Properties predicted by machine learning for real and hypothetical materials

## AlZn8Fe6Ru (P4/mmm, #123)
ML-r2SCAN results
elastic constant (C11): 188 GPa

## Ag3Rh (Pm-3n, #223)
ML-r2SCAN results
zero point energy: 22.4 meV/atom

## jeremejevite (Al6(BO3)5F3)
ML-r2SCAN results
highest polar longitudinal frequency: 1499 cm-1

## K4MgF6 (R-3c, #167)
ML-r2SCAN+SOC results
conduction spin splitting coefficient α: 0.0000 eV Å

## Li3PdBr7 (Cm)
ML-r2SCAN results
r2SCAN gap without the coupling: 0.90 eV

## HgCuOsO6 (P312, #149)
ML-r2SCAN+U shifted to the HSE06 gap results
efficiency of an ideal solar cell 0.5 μm thick by direct absorption: 24.9 %

## Sc4SbBi2 (Cmcm, #63)
ML-r2SCAN results
reflectance (650 nm): 42.9 %

## BaHg2MnV2O8 (P21/c, #14)
ML-r2SCAN+U and HSE06 results
strongest infrared line: 798 cm-1

## Rb2Li2USe4 (C2/m, #12)
ML-HSE06 results
estimated least direct gap: 2.48 eV

## HfRhCu (Pnma, #62), neutral vacancy on the Cu sublattice, in the copper-rich limit
ML-r2SCAN results
change of net moment: 0.00 μB

## Sr2PbS3 (Cmcm, #63)
ML-r2SCAN+rVV10 results
Young's modulus: 61 GPa

## Na2Dy2HfNb4O16 (Amm2, #38)
ML-r2SCAN results
vibrational free energy (1000 K): -232 meV/atom

## Cs2KTl3Cl6 (C2/m, #12)
ML-r2SCAN+rVV10 results
estimated least direct gap: 4.05 eV

## Al2HfO5 (Pbam, #55)
ML-HSE06 results
birefringence: 0.047

## Ba3In2UN6 (C2/m, #12)
ML-r2SCAN shifted to the HSE06 gap results
estimated onset above band gap: 0.322 eV

## B5As3H9PtC5Cl4 (P-1, #2)
ML-r2SCAN+rVV10 results
distance to the next conduction band: 0.49 eV

## Y5Cu2Te (I4/mcm)
ML-r2SCAN results
resistivity times mean free path: 31.8 ×10⁻¹⁶ Ω m²

## Fm-3m ThP(100) on P63/mmc MoSe2(0001)
ML-r2SCAN+rVV10 results
interface dipole: -1.45 eV

## FrGaUO2(PO4)2 (P1, #1)
ML-r2SCAN results
mean longitudinal polar phonon: 41.5 meV

## YRuSn2 (P21/m, #11)
ML-r2SCAN results
interband ε2 (1 eV): 23.2

## Ag2FeNiSi2 (Pccm, #49)
ML-r2SCAN results
largest atomic moment: 1.51 μB

## Ca3Nb3Al6In18Ag4 (P4/mmm, #123)
ML-r2SCAN results
interband ε2 (0.75 eV): 57

## Bi3AlO6 (R-3), Ge on Bi's site
ML-r2SCAN, against HSE06's band edges results
defect's deepest level, from the nearer band edge: 1.34 eV

## Ta14AuS2 (R-3, #148)
ML-r2SCAN results
interband ε2 (0.5 eV): 79